Estimated by a model fitted to DFT

{"formula": "monoclinic hafnium(IV) oxide", "sg": "P21/c, No. 14", "case": "chromium in an interstitial position paired with aluminum at the hafnium position", "xc": "estimated HSE06", "binding energy (Al_{Hf}′ + Cr_{i}• → (Al_{Hf}–Cr_{i})×, positive = bound) [eV]": 1.11}
{"formula": "3C-carborundum", "sg": "F-43m, No. 216", "case": "silicon-vacancy-assisted migration of silicon-site lithium, q=-2", "xc": "surrogate HSE06", "migration barrier [eV]": 3.91}
{"formula": "monoclinic zirconium(IV) oxide", "sg": "P21/c, No. 14", "case": "oxygen-vacancy-assisted migration of oxygen-site arsenic, q=-1", "xc": "surrogate r2SCAN", "migration barrier [eV]": 2.93}